Compound	Space group	System	Functional	Result
Ga<sub>2</sub>YLaO<sub>6</sub>	Pmn2<sub>1</sub>, orthorhombic	(010)-oriented surface	an ML model of the study of adsorption in HSE06 (starting from r2SCAN's structures)	adsorption energy of CO by HSE06 -0.4 eV
W<sub>14</sub>NbGe	Cmmm, orthorhombic	(001)-oriented surface	ML-RPBE	adsorption energy of O by RPBE -1.2 eV
InZnMgSc	Pmmm, orthorhombic	(001)-oriented surface	an ML model of the study of adsorption in HSE06 (starting from r2SCAN's structures)	adsorption energy of OH by HSE06 -1.8 eV
Mo<sub>2</sub>Ir<sub>2</sub>KSi<sub>8</sub>N<sub>16</sub>	Amm2, orthorhombic	(100)-oriented surface	an ML model of the study of adsorption in HSE06 (starting from r2SCAN+rVV10's structures)	adsorption energy of O by HSE06 2.7 eV
Zr2PdBi3	P-4m2	(001) surface	an ML model of the study of adsorption in HSE06+D4 (starting from r2SCAN+rVV10's structures)	adsorption energy of CO by HSE06+D4 -0.8 eV
In3Co	Pnma	(112) surface	ML-RPBE	adsorption energy of H by RPBE -0.2 eV
Ni5AgTe4	P1	(111) surface	ML-RPBE	adsorption energy of CH3 by RPBE 1.1 eV
AlN<sub>2</sub>	Pnnm, orthorhombic	(101)-oriented surface	ML-RPBE	adsorption energy of H by RPBE -0.1 eV
Cu<sub>2</sub>AuTh	Cmcm, orthorhombic	(312)-oriented surface	an ML model of the study of adsorption in HSE06 (starting from r2SCAN's structures)	adsorption energy of H by HSE06 -0.7 eV
Pt<sub>6</sub>Pd<sub>7</sub>Ni<sub>3</sub>Ca<sub>3</sub>	C2/c, monoclinic	(110)-oriented surface	ML-r2SCAN	adsorption energy of CO by r2SCAN -2.2 eV
W<sub>3</sub>Mg<sub>2</sub>O<sub>8</sub>	P6<sub>3</sub>mc, hexagonal	(10-12)-oriented surface	an ML model of the study of adsorption in HSE06+D4 (starting from r2SCAN+rVV10's structures)	adsorption energy of CO by HSE06+D4 -1.2 eV
Gd<sub>2</sub>Po<sub>4</sub>O<sub>11</sub>	C2/c, monoclinic	(10-2)-oriented surface	ML-r2SCAN	adsorption energy of CO by r2SCAN -0.6 eV
Pd<sub>6</sub>AlSr<sub>12</sub>	R-3, rhombohedral	(0001)-oriented surface	ML-r2SCAN	adsorption energy of H by r2SCAN -0.7 eV
Ag<sub>3</sub>AsSe<sub>4</sub>	Pmn2<sub>1</sub>, orthorhombic	(010)-oriented surface	ML-r2SCAN	adsorption energy of H by r2SCAN 0.5 eV
Zr<sub>2</sub>O<sub>6</sub>C	P-1, triclinic	(010)-oriented surface	an ML model of the study of adsorption in HSE06 (starting from r2SCAN's structures)	adsorption energy of H by HSE06 1.1 eV
Ag<sub>2</sub>ZrGe	Amm2, orthorhombic	(001)-oriented surface	ML-BEEF-vdW, on RPBE's structures	adsorption energy of OH by BEEF-vdW -0.5 eV
Os<sub>2</sub>Mg<sub>37</sub>S<sub>40</sub>	P-1, triclinic	(001)-oriented surface	an ML model of the study of adsorption in HSE06+D4 (starting from r2SCAN's structures)	adsorption energy of CO by HSE06+D4 -1.8 eV
HgMgSe<sub>2</sub>	P2<sub>1</sub>/m, monoclinic	(10-2)-oriented surface	ML-RPBE	adsorption energy of CO by RPBE -0.2 eV
VTaB	Pnma, orthorhombic	(101)-oriented surface	an ML model of the study of adsorption in HSE06+D4 (starting from r2SCAN's structures)	adsorption energy of O by HSE06+D4 -2.9 eV
AlScGe<sub>2</sub>	I4/mmm, tetragonal	(110)-oriented surface	ML-RPBE	adsorption energy of N2 by RPBE -0.4 eV
Tl<sub>21</sub>Ti<sub>3</sub>Te<sub>16</sub>	P2<sub>1</sub>/c, monoclinic	(100)-oriented surface	ML-RPBE	adsorption energy of N by RPBE 1.3 eV
Pt<sub>12</sub>Ca<sub>5</sub>Sr<sub>5</sub>Ba<sub>3</sub>	Pba2, orthorhombic	(110)-oriented surface	ML-BEEF-vdW, on RPBE's structures	adsorption energy of Cl by BEEF-vdW -2.4 eV
MgHg<sub>2</sub>Te<sub>3</sub>	Cmc2<sub>1</sub>, orthorhombic	(100)-oriented surface	ML-r2SCAN	adsorption energy of F by r2SCAN 0.6 eV
ScPt12Cu20Al3	R-3	(10-11) surface	an ML model of the study of adsorption in HSE06 (starting from r2SCAN's structures)	adsorption energy of F by HSE06 -1.1 eV
Pd<sub>5</sub>Se<sub>2</sub>	C2/c, monoclinic	(100)-oriented surface	an ML model of the study of adsorption in HSE06+D4 (starting from r2SCAN's structures)	adsorption energy of F by HSE06+D4 0.9 eV
CaNb<sub>3</sub>	Pm-3n, cubic	(211)-oriented surface	an ML model of the study of adsorption in HSE06 (starting from r2SCAN's structures)	adsorption energy of H by HSE06 -1.1 eV
FeSiTe	Pmmm, orthorhombic	(010)-oriented surface	ML-RPBE	adsorption energy of CH3 by RPBE 0.7 eV
NiHf	Pm-3m, cubic	(110)-oriented surface	ML-r2SCAN	adsorption energy of H by r2SCAN -0.8 eV
InNi<sub>2</sub>P	Pmmn, orthorhombic	(010)-oriented surface	an ML model of the study of adsorption in HSE06 (starting from r2SCAN's structures)	adsorption energy of CH3 by HSE06 0.5 eV
Rh<sub>6</sub>Pt	R-3m, rhombohedral	(10-17)-oriented surface	an ML model of the study of adsorption in HSE06 (starting from r2SCAN's structures)	adsorption energy of H by HSE06 -0.7 eV
Pt<sub>6</sub>FeZn	P4/mmm, tetragonal	(112)-oriented surface	ML-RPBE	adsorption energy of S by RPBE -1.4 eV
Zn<sub>4</sub>K<sub>2</sub>As<sub>2</sub>P	I-4m2, tetragonal	(001)-oriented surface	ML-RPBE	adsorption energy of CO by RPBE -0.1 eV